Rb3Te8ThY3 [#166] / ML-HSE06 / estimated band gap: 1.98 eV